Task: estimate the ML-r2SCAN result for amorphous TiTaON (27.6 at.% Ti, 6.1 at.% Ta, 58.4 at.% O and 8 at.% N) (remark: a learned potential made the glass).
Answer: form. energy -2.5 eV atom⁻¹

Q: What does ML-r2SCAN give for amorphous As87Al13 oxynitride with 18% N (remark: a learned potential made the glass)?
A: The form. energy is -1.7 eV atom⁻¹.